Surrogate-model predictions

| Formula | Theory | Remark | Result |
|---|---|---|---|
| TiN (100)/VH2 (110) | ML-predicted r²SCAN+rVV10 | - | work per unit area to separate the interface into two free surfaces 2.08 J m-2 |
| TbHg (100)/AuZn (111) | ML-predicted r²SCAN+rVV10 | - | work per unit area to separate the interface into two free surfaces 2.87 J m-2 |
| NbO (100)/Bi2Se3 (0001) | ML-predicted r²SCAN+rVV10 | this method failed a lab check: work of separation | work per unit area to separate the interface into two free surfaces 2.43 J m-2 |
| fcc Co (100)/Pt2Si (101) | ML-predicted r²SCAN+rVV10 | - | work per unit area to separate the interface into two free surfaces 3.19 J m-2 |
| Sr-terminated SrVO3 (001)/TiAl (101) interface | ML-predicted r²SCAN+rVV10 | this method has passed no lab check, and failed one on pairs that react | reversible work per unit area to separate the interface into two free surfaces 1.02 J m-2 |
| Sb2O3 (100)/Ag (001) interface | ML-predicted r²SCAN+rVV10 | this method failed a lab check: a work of adhesion's change between two substrates | reversible work per unit area to separate the interface into two free surfaces 0.45 J m-2 |
| rutile-type GeO2 (100)/Y (0001) interface | ML-predicted r²SCAN+rVV10 | this method failed a lab check: a work of adhesion's change between two substrates | reversible work per unit area to separate the interface into two free surfaces 4.52 J m-2 |
| Be(0001) on MgF2(110) (rutile structure) | ML-predicted r²SCAN+rVV10 | this method failed a lab check: a work of adhesion's change between two substrates | reversible work per unit area to separate the interface into two free surfaces 0.48 J m-2 |
| P42/mnm SnO2(110) on Fm-3m KH(110) | ML-predicted r²SCAN+rVV10 | - | work per unit area to separate the interface into two free surfaces 1.55 J m-2 |
| PtSb (10-10)/YPt3 (110) | ML-predicted r²SCAN+rVV10 | - | work per unit area to separate the interface into two free surfaces 2.8 J m-2 |
| RbDyS2 (10-11)/CaZn2As2 (10-11) | ML-predicted r²SCAN+rVV10 | - | work per unit area to separate the interface into two free surfaces 0.63 J m-2 |
| Bi (0001)/XeF2 (101) | ML-predicted r²SCAN+rVV10 | this method failed a lab check: work of separation | work per unit area to separate the interface into two free surfaces 0.24 J m-2 |
| Pm-3m RbCaF3(100) on Fm-3m NaBr(100) | ML-predicted r²SCAN+rVV10 | - | work per unit area to separate the interface into two free surfaces 0.38 J m-2 |
| Ca (111)/AlTi4N3 (0001) | ML-predicted r²SCAN+rVV10 | - | work per unit area to separate the interface into two free surfaces 2.29 J m-2 |
| CuInS2 (110)/SiGe (110) | ML-predicted r²SCAN+rVV10 | - | work per unit area to separate the interface into two free surfaces 2 J m-2 |
| TiAl3 (001)/NaCl (110) | ML-predicted r²SCAN+rVV10 | this method failed a lab check: work of separation | work per unit area to separate the interface into two free surfaces 0.6 J m-2 |
| LuPd (110)/TiSb2 (110) | ML-predicted r²SCAN+rVV10 | - | work per unit area to separate the interface into two free surfaces 2.22 J m-2 |
| Cu (110)/CuBS2 (103) | ML-predicted r²SCAN+rVV10 | this method failed a lab check: work of separation | work per unit area to separate the interface into two free surfaces 1.53 J m-2 |
| Pm (0001)/V3Si (100) | ML-predicted r²SCAN+rVV10 | - | work per unit area to separate the interface into two free surfaces 3.13 J m-2 |
| PdSb2 (111)/BeO2H2 (101) | ML-predicted r²SCAN+rVV10 | this method failed a lab check: work of separation | work per unit area to separate the interface into two free surfaces 0.55 J m-2 |
| V5Si3 (110)/Ba2ZnAs2 (010) | ML-predicted r²SCAN+rVV10 | this method failed a lab check: work of separation | work per unit area to separate the interface into two free surfaces 1.61 J m-2 |
| LaS (100)/BP (100) | ML-predicted r²SCAN+rVV10 | this method failed a lab check: work of separation | work per unit area to separate the interface into two free surfaces 1.67 J m-2 |
| V3Sn (110)/SnO2 (110) | ML-predicted r²SCAN+rVV10 | this method failed a lab check: work of separation | work per unit area to separate the interface into two free surfaces 3.8 J m-2 |
| WSi2 (001)/Na (110) interface | ML-predicted r²SCAN+rVV10 | this method has passed no lab check, and failed one on pairs that react | reversible work per unit area to separate the interface into two free surfaces 1.54 J m-2 |